Approximate values from a learned model for real and hypothetical materials

PbFCl-type SmOCl, O vacancy; ML-HSE (remark: further charges may be stable; 4f levels left out); E(+/0) - E_VBM: 4.20 eV
Ba2SrO3 in No. 71, Tm substituting for Ba; ML-DD-RSH-CAM (remark: further charges may be stable; 4f levels left out); E(+/0) - E_VBM: 4.84 eV
GdOF in P21/c, O vacancy; ML-HSE (remark: further charges may be stable); E(+/0) - E_VBM: 4.39 eV
BaMg2As2 in No. 164, Cr substituting for Mg; ML-HSE (remark: further charges may be stable); E(+/0) - E_VBM: 0.39 eV
NaZnSb in No. 61, Na-on-Zn antisite; ML-r²SCAN+rVV10 with HSE06 band edges (remark: further charges may be stable); E(+/0) - E_VBM: 0.01 eV
BaMg5BiAs2P3 in C2/m, Te on Bi's site; ML-r²SCAN with HSE06 band edges (remark: further charges may be stable); E(+/0) - E_VBM: 1.19 eV
Ga7BSb8 in No. 216, Sb-on-Ga antisite; ML-r²SCAN+rVV10 with HSE06 band edges (remark: further charges may be stable); E(+/0) - E_VBM: 0.57 eV
TiGaP2IrSe9 in No. 2, Ir vacancy; ML-DD-RSH-CAM (remark: further charges may be stable); E(+/0) - E_VBM: 0.51 eV
Y4GaSbS9 in No. 41, S-on-Y antisite; ML-HSE (remark: further charges may be stable); E(+/0) - E_VBM: 0.96 eV
SrAl2S4 in R-3m, F on S's site; ML-r²SCAN+rVV10 with HSE06 band edges (remark: further charges may be stable); E(+/0) - E_VBM: 2.20 eV
Bi2FeSe4 in No. 166, Al substituting for Fe; ML-r²SCAN+rVV10 with HSE06 band edges (remark: further charges may be stable); E(+/0) - E_VBM: 1.02 eV
SrGa2O4 in P21/c, Y on Sr's site; ML-DD-RSH-CAM (remark: further charges may be stable); E(+/0) - E_VBM: 6.39 eV
GeS2 in No. 137, F substituting for S; ML-DD-RSH-CAM (remark: further charges may be stable); E(+/0) - E_VBM: 1.28 eV
FrHfF5 in No. 64, F vacancy; ML-DD-RSH-CAM (remark: further charges may be stable); E(+/0) - E_VBM: 8.96 eV
HfS3 in No. 63, F substituting for S; ML-DD-RSH-CAM (remark: further charges may be stable); E(+/0) - E_VBM: 1.87 eV
Ba2BiTaO6 in No. 225, W substituting for Ta; ML-r²SCAN with HSE06 band edges (remark: further charges may be stable); E(+/0) - E_VBM: 2.60 eV
NaAlO2 in No. 194, O vacancy; ML-r²SCAN with HSE06 band edges (remark: further charges may be stable); E(+/0) - E_VBM: 4.16 eV
C32H30Si2 in No. 2, native C interstitial; ML-r²SCAN with HSE06 band edges (remark: further charges may be stable); E(+/0) - E_VBM: 0.98 eV
RbBSe3 in No. 14, Cl substituting for Se; ML-r²SCAN+rVV10 with HSE06 band edges (remark: further charges may be stable); E(+/0) - E_VBM: 0.85 eV
BaB2Se6 in No. 64, F substituting for Se; ML-r²SCAN with HSE06 band edges (remark: further charges may be stable); E(+/0) - E_VBM: 0.82 eV
Li2NiAlO4 in P-3m1, Mn on Li's site; ML-HSE (remark: further charges may be stable); E(+/0) - E_VBM: 1.93 eV
Tl2WO6 in No. 14, O vacancy; ML-r²SCAN with HSE06 band edges (remark: further charges may be stable); E(+/0) - E_VBM: 2.22 eV
Y3AlO6 in Cmc21, Y vacancy; ML-r²SCAN with HSE06 band edges (remark: further charges may be stable); E(+/0) - E_VBM: 1.03 eV
ZrNi4PdO8 in No. 162, Ce substituting for Zr; ML-r²SCAN with HSE06 band edges (remark: further charges may be stable); E(+/0) - E_VBM: 0.53 eV